Rough figures, taken from calculations and perturbed at random

approximate r2SCAN predicts that In on the Ta site paired with a Ta vacancy in TaN (WC-type) has a migration energy (within the (0 0 1) plane) of 4.49 eV.

approximate HSE06 gives a vacancy on the O site beside Zr substituting for Hf in polar orthorhombic HfO2 a transition level above valence band (-1/-2) of 5.93 eV.

approximate HSE06 predicts that Cr_i carrying total charge +1 in zinc-blende ZnSe (unpaired electrons: 5) has a migration barrier (in all three dimensions) of 0.39 eV.

approximate HSE06 gives a vacancy on the F sublattice directly beside interstitial H in CaF2 [Fm-3m] (remark: the atom fills the vacancy) a ε(+2/0) referenced to the valence band edge of 4.88 eV.

approximate HSE06 gives substitutional bismuth on the germanium sublattice next to a bismuth atom occupying a germanium site in germanium a binding energy (positive if they attract) (Bi_Ge(+1) + Bi_Ge(+1) → Bi_Ge–Bi_Ge(+2)) of 0.08 eV.

approximate HSE06 gives N substituting for O next to substitutional N on the O site in MgO [Fm-3m] a reaction energy gain for N_O(+1) + N_O(+1) → N_O–N_O(+2) of 3.06 eV.

approximate HSE06 gives a vacancy on the La sublattice next to Sr at a site normally held by La in rhombohedral LaAlO3 a binding energy (positive if they attract) (Sr_La(-1) + v_La(-2) → Sr_La–v_La(-3)) of 0.15 eV.

approximate HSE06 predicts that B on C's site next to B on Si's site in 3C-SiC has a binding energy of the complex formed via B_C(-1) + B_Si(-1) → B_C–B_Si(-2) of -0.84 eV.